SrTl(110)/tetragonal PbTiO3(100) interface | ML-r²SCAN+rVV10 with HSE06 band edges (remark: this method failed a lab check) | electron barrier 0.20 eV
hexagonal NbN(10-10)/KBr(100) interface | ML-r²SCAN+rVV10 with HSE06 band edges (remark: this method failed a lab check) | electron barrier 4.16 eV
Cmcm TiSi2(021) on R-3m RbDyO2(10-14) | ML-r²SCAN+rVV10 with HSE06 band edges (remark: this method failed a lab check; 4f levels left out) | electron barrier 1.46 eV
Ag(100)/CaPdF6(01-12) interface | ML-r²SCAN+rVV10 with HSE06 band edges (remark: this method failed a lab check) | electron barrier 0.88 eV
I4/mcm Ir3Si(001) on Pnnm OsSb2(010) | ML-r²SCAN+rVV10 with HSE06 band edges (remark: this method failed a lab check) | electron barrier 0.01 eV
Sc2C(10-10)/MgO(100) interface | ML-r²SCAN+rVV10 with HSE06 band edges (remark: this method failed a lab check) | electron barrier 1.99 eV
ScS(100)/Zn2PN3(100) interface | ML-r²SCAN+rVV10 with HSE06 band edges (remark: this method failed a lab check) | electron barrier 1.49 eV
Nb3Te4(10-10)/CeO2(111) interface | ML-r²SCAN+rVV10 with HSE06 band edges (remark: this method failed a lab check) | electron barrier 0.71 eV
LaBi(100)/Ba3In2O6(001) interface | ML-r²SCAN+rVV10 with HSE06 band edges (remark: this method failed a lab check) | electron barrier -0.31 eV
PtSb(10-10)/hexagonal CdSe(10-10) interface | ML-r²SCAN+rVV10 with HSE06 band edges (remark: this method failed a lab check) | electron barrier 0.32 eV
Ti6O(0001)/ZnTe(111)B interface, lattice match 2 | ML-r²SCAN+rVV10 with HSE06 band edges (remark: this method failed a lab check) | electron barrier 1.16 eV
Ru(10-10)/InSe(0001) [P63/mmc] interface | ML-r²SCAN+rVV10 with HSE06 band edges (remark: this method failed a lab check) | electron barrier 0.42 eV
NiSi2(110)/MgWO4(010) interface | ML-r²SCAN+rVV10 with HSE06 band edges (remark: this method failed a lab check) | electron barrier 0.78 eV
ScAl3(100)/CdTe(100) interface | ML-r²SCAN+rVV10 with HSE06 band edges (remark: this method failed a lab check) | electron barrier 0.39 eV
P63/mmc NbSe2(0001) on Fm-3m GeTe(110) | ML-r²SCAN+rVV10 with HSE06 band edges (remark: this method failed a lab check) | electron barrier 0.49 eV
P63/mmc Ti2AlN(0001) on Fm-3m RbF(100) | ML-r²SCAN+rVV10 with HSE06 band edges (remark: this method failed a lab check) | electron barrier 0.89 eV